ML estimates for known or invented materials

Task: estimate the ML-r2SCAN+rVV10 result for Na2RbLaAs2 (Ibam, orthorhombic).
Answer: ΔE to next CB 0.3 eV